Within ML-r2SCAN, Zr2La2O7 pyrochlore is found to have a vibrational free energy F_vib at T = 1000 K of -257 meV atom⁻¹.
N2Se3 in Pnma was studied in ML-r²SCAN+rVV10, where its vibrational free energy F_vib at T = 1000 K equals -393 meV atom⁻¹.
Within ML-r2SCAN, Rh3Y in R-3m is found to have a vibrational free energy F_vib at T = 1000 K of -430 meV atom⁻¹.
Within ML-r2SCAN, Ag8Zr4Sr8Se15S5 in R3m is found to have a vibrational free energy F_vib at T = 1000 K of -476 meV atom⁻¹.